# Surrogate-model predictions for materials that may not exist

With ML-r2SCAN, we obtain for a-Y–Si–Al–O–N (18.5 at.% Y, 14.2 at.% Si, 6.7 at.% Al, 49 at.% O and 11.5 at.% N) (remark: a learned potential made the glass) an energy of formation of -3.0 eV per atom.

With ML-r²SCAN+D3, we obtain for amorphous Sb56Si17S23Se4 (remark: a learned potential made the glass) an energy of formation of -0.1 eV per atom.